Values estimated by a neural network for materials that may not exist.

ML-r2SCAN+rVV10 run on RbNaNpCl6 (space group P-31c) finished: estimated band gap = 1.9 eV
ML-r2SCAN+rVV10 run on HfSbS (space group P4/nmm) finished: estimated band gap = 0.0 eV
ML-DFT (r2SCAN) run on Ru11AlSn (space group C2/m) finished: estimated band gap = 0.0 eV
ML-DFT (r2SCAN) run on Ra8Bi15NbO48 (space group P312) finished: estimated band gap = 1.6 eV
ML-r2SCAN+rVV10 run on KTlHgSnTe4 (space group I222) finished: estimated band gap = 0.9 eV
ML-DFT (r2SCAN) run on NdCo9Ga4 (space group Fm-3m) (remark: 4f levels left out) finished: estimated band gap = 0.0 eV
ML-DFT (r2SCAN) run on SrCa (space group P4/nmm) finished: estimated band gap = 0.0 eV
ML-DFT (r2SCAN) run on Ti2IrZn2 (space group Cmmm) finished: estimated band gap = 0.0 eV
ML-DFT (r2SCAN) run on Nb3In2Pd (space group P4/mmm) finished: estimated band gap = 0.0 eV
ML-DFT (r2SCAN) run on Tb9GeSb2Se6 (space group P1) (remark: 4f levels left out) finished: estimated band gap = 0.0 eV
ML-DFT (r2SCAN) run on MoWO2 (space group C2/m) finished: estimated band gap = 0.0 eV
ML-r2SCAN+rVV10 run on HfBe9Bi7SeS3 (space group C2/m) finished: estimated band gap = 0.0 eV